These calculated values have been blurred a little, so none is exact

formula  case  method  result
corundum (Al2O3)  Hf_Al–Mg_Al  approximate HSE  binding energy Eb ((Hf_Al-Mg_Al)^0 formed from Hf_Al^+ + Mg_Al^-, isolated defects minus complex) 0.1 eV
monoclinic HfO2  Nb_Hf–Sc_Hf  approximate HSE  binding energy Eb ((Nb_Hf-Sc_Hf)^0 formed from Nb_Hf^+ + Sc_Hf^-, isolated defects minus complex) -0.02 eV